# Values estimated by a neural network for possibly hypothetical materials

an ML model of the study of adsorption in HSE06 (starting from r2SCAN's structures) gives the (113) surface of Hf5TiFe4 in P4/mmm a DFT-HSE06 adsorption energy of atomic sulfur of -3.69 eV.
ML-r²SCAN gives crystalline ZrAlC2/amorphous HfO2, with 7 O/nm² at the interface (remark: a learned potential made the glass) a rigid work of separation of 2.85 J/m^2.